Formula & Functional & Remark & Separation work [J m-2] \\
\hline
Re(0001) in contact with TiSi(210) & ML-r2SCAN+rVV10 & this method failed a lab check & 4.21 \\
Cd(0001) on BaSO4(100) (baryte structure) & ML-r2SCAN+rVV10 & this method failed a lab check & 0.34 \\
Sn(100) in contact with corundum-type In2O3(11−20) & ML-r2SCAN+rVV10 & this method failed a lab check & 0.96 \\
Al3Sc(111) in contact with Y2O3(110) & ML-r2SCAN+rVV10 & this method failed a lab check & 1.22 \\
Ti(0001) on TeO2(101) (paratellurite structure) & ML-r2SCAN+rVV10 & this method failed a lab check & 5.60 \\
Ca(111) on LaAlO3(10−10) (rhombohedral perovskite structure) & ML-r2SCAN+rVV10 & this method failed a lab check & 1.26 \\
Re(0001) in contact with ReO3(110) & ML-r2SCAN+rVV10 & this method failed a lab check & 1.76 \\
Ag(001) on LiTaO3(11−20) (lithium niobate structure) & ML-r2SCAN+rVV10 & this method failed a lab check & 0.73 \\
Os(0001) in contact with Al-terminated AlB2(0001) & ML-r2SCAN+rVV10 & this method failed a lab check & 4.27 \\
Pt(001) in contact with ZrN(001) & ML-r2SCAN+rVV10 & this method failed a lab check & 4.08 \\
Rh(001) in contact with TaSi2(11−21) & ML-r2SCAN+rVV10 & this method failed a lab check & 5.34 \\
W(110) in contact with Hf-terminated SrHfO3(101) & ML-r2SCAN+rVV10 & this method failed a lab check & 1.88 \\
Sr(111) in contact with HfSiO4(101) & ML-r2SCAN+rVV10 & this method failed a lab check & 1.46 \\
Pb(001) in contact with MoO2(010) & ML-r2SCAN+rVV10 & this method failed a lab check & 0.52 \\
NiAl(110) in contact with La-terminated La2SiO5(010) & ML-r2SCAN+rVV10 & this method failed a lab check & 1.00 \\
K(110) on ReO3(110) (rhenium trioxide structure) & ML-r2SCAN+rVV10 & this method failed a lab check & 1.78 \\